Machine-learning estimates, not calculations

compound, theory, remark, work of separation [J/m²]
Al(100) deposited on SrTa4O11(10-12), estimated r²SCAN+rVV10, this method failed a lab check: work of separation, 1.4
NbAs(001) deposited on BP(110), estimated r²SCAN+rVV10, this method failed a lab check: work of separation, 3.5
Ti(0001) on BeO(10−10) (wurtzite structure), estimated r²SCAN+rVV10, this method failed a lab check: a work of adhesion's change between two substrates, 1.3
Nb3S4(10-10) deposited on PdGa(100), estimated r²SCAN+rVV10, -, 1.6
CoPt(101) deposited on AlB2-type YSi2(11-20), estimated r²SCAN+rVV10, -, 3.1
AlAs(100) deposited on CaTe(100), estimated r²SCAN+rVV10, -, 0.6
Sb(0001) on CdF2(110) (fluorite structure), estimated r²SCAN+rVV10, this method failed a lab check: a work of adhesion's change between two substrates, 0.5
YGa2(0001) deposited on BiI3(01-12), estimated r²SCAN+rVV10, this method failed a lab check: work of separation, 2.5
R-3m Sb(0001) on P63/mmc Zr3Al3C5(0001), estimated r²SCAN+rVV10, -, 1.3
LaZn(110) deposited on Pd3Te2(010), estimated r²SCAN+rVV10, -, 2.3
Pnma PdGe(111) on P63/mmc Ti2GaC(0001), estimated r²SCAN+rVV10, -, 4.1
Mn2Au(001) deposited on Rb3AuO(110), estimated r²SCAN+rVV10, this method failed a lab check: work of separation, 1
CoGe(001) deposited on Y4C5(100), estimated r²SCAN+rVV10, -, 2.6
Cmcm ZrGe2(010) on Fm-3m Co(100), estimated r²SCAN+rVV10, -, 3.7
Ibam Ti6Ge5(110) on P63/mmc Tc(10-11), estimated r²SCAN+rVV10, -, 4.8
Hf2Si(101) deposited on BaBr2(001), estimated r²SCAN+rVV10, this method failed a lab check: work of separation, 0.8
Rh(100) deposited on HfW2(100), estimated r²SCAN+rVV10, -, 6.1
Fd-3m Ca2Nb2O7(110) on F-43m CdSe(110), estimated r²SCAN+rVV10, -, 0.3
Ni(001) deposited on tugarinovite-type MoO2(010), estimated r²SCAN+rVV10, "this method has passed no lab check, and failed one on pairs that react", 2.2
Pd(001) deposited on rock salt-type LiCl(110), estimated r²SCAN+rVV10, this method failed a lab check: a work of adhesion's change between two substrates, 0.8
Na(110) deposited on Ru(0001), estimated r²SCAN+rVV10, -, 1.6
4H SiC(0001)B on P63/m Ba4Ta2O9(0001), estimated r²SCAN+rVV10, -, 1
W2B(001) deposited on perovskite CaSnO3(010), estimated r²SCAN+rVV10, this method failed a lab check: work of separation, 3.9
Ba3SnO(110) deposited on Pt(111), estimated r²SCAN+rVV10, -, 2.3